Short answer: ML-estimated Knoop hardness of Ce0.2Zr0.8C is 18.9 GPa.
fwiw the ML-estimated hardness H of CoB2 is 14.0 GPa